Surrogate-model predictions

compound & space group & case & method & remark & result \\
\hline
HfZrO4 & Pc & complex of a Be_Hf substitution and a Ta_Hf substitution, an ordered alloy & ML-HSE06 & shallow levels aren't counted & transition level above valence band (+1/0) 1.12 eV \\
wurtzite AlN & - & As_N-V_N complex & surrogate HSE06 & shallow levels aren't counted & 0/-1 level, VBM-referenced 4.46 eV \\
4H-SiC & - & C vacancy beside Sb substituting for Si & surrogate HSE06 & shallow levels aren't counted & +1/0 ionization level above the VBM 1.96 eV \\
cubic Y2O3 & Ia-3 & Be occupying one Y site paired with one Si atom in place of a host Y atom at nearest-neighbour distance & surrogate HSE06 & shallow levels aren't counted & +1/0 level relative to the VBM 1.32 eV \\
monoclinic HfO2 & - & complex of S at an O site and a K atom at an interstitial site & surrogate HSE06 & shallow levels aren't counted & 0/-1 thermodynamic level (from VBM) 5.37 eV \\
silicon & - & Co atom at an interstitial site beside Sb substituting for Si & surrogate HSE06 & shallow levels aren't counted & position of the +2/+1 level above the VBM 0.74 eV \\
α-quartz SiO2 & - & Ge at a Si site paired with a N_i interstitial & ML-predicted HSE06 & shallow levels aren't counted & thermodynamic 0/-1 level above the valence band 3.74 eV \\
wurtzite ZnO & - & first-neighbour pair formed by N at an interstitial site and an extra K atom between lattice sites & ML-estimated HSE06 & shallow levels aren't counted & ε(+1/0) above the valence band maximum 1.14 eV \\
α-Al2O3 & - & complex of C at a site normally held by Al and an interstitial K atom at nearest-neighbour separation & surrogate HSE06 & shallow levels aren't counted & position of the -1/-2 level above the VBM 5.63 eV \\
hexagonal GeO2 & - & substitutional yttrium on the germanium sublattice next to an iron atom at an interstitial site & ML-predicted HSE06 & shallow levels aren't counted & location of ε(+3/+2) above the valence band edge 0.09 eV \\
beta-Si3N4 & P63/m & nearest-neighbor pair of a manganese interstitial and substitutional lutetium on the silicon sublattice & ML-estimated HSE06 & shallow levels aren't counted & transition level for +2/+1 relative to the VBM 0.9 eV \\
monoclinic ZrO2 & - & Cu_Zr-K_Zr pair & surrogate HSE06 & shallow levels aren't counted & transition level above valence band (-4/-5) 2.89 eV \\
cubic ceria & - & complex of a vanadium interstitial and a Fe interstitial & surrogate HSE & shallow levels aren't counted & (0/-) acceptor level above the valence band 3.34 eV \\
wurtzite GaN & - & substitutional C on the N sublattice paired with a N interstitial & ML-predicted HSE06 & shallow levels aren't counted & E(+2/0) − E_VBM 1.38 eV \\
anatase TiO2 & - & single Ni interstitial as a nearest neighbour of the Ni_i defect & ML-HSE06 & shallow levels aren't counted & thermodynamic charge transition level (+4/+3) from the valence band 2.24 eV \\
h-BN & P63/mmc & single P atom replacing B in the first coordination shell of a single In atom replacing B & ML-estimated HSE06 & shallow levels aren't counted & E(-1/-2) − E_VBM 5.1 eV \\